Compound  Space group  System  Theory  E_vac − E_VBM [eV]
Li4H3KN2O4  C2/c, #15  (010) face, from the bulk band edges  ML-r2SCAN+rVV10  4.65
CaF2  P6/mmm, #191  (10-11) face, from the bulk band edges  ML-r²SCAN  8.40
Ca3AlSb3  Pnma  (101) surface, from the bulk band edges  ML-r2SCAN+rVV10  3.20
SrIrO4  P21/c, #14  (100) face, from the bulk band edges  ML-HSE  5.32